Calculated results with some random noise added

baddeleyite-type HfO2, substitutional C on the O sublattice paired with Mg replacing a Hf atom by approximate HSE06 (remark: the host may rearrange around C_O–Mg_Hf(+4); C_O–Mg_Hf(+4) may not be converged; the host may rearrange around C_O(+6); C_O(+6) may not be converged) -> reaction energy gain for C_O(+6) + Mg_Hf(-2) → C_O–Mg_Hf(+4) 3.81 eV
wurtzite ZnO, Al on Zn's site next to S on O's site by approximate HSE06 -> neutral complex dissociation energy -0.4 eV